Machine-learning estimates, not calculations

At the ML-estimated r2SCAN level, mobile interstitial Cd [0] in GaAs [F-43m] (zinc-blende) shows a migration barrier of 0.77 eV. According to ML-predicted HSE06, Sn_Mg–V_Mg pair in the -2 charge state in MgO [Fm-3m] (rock-salt) has a diffusion barrier of 2.41 eV.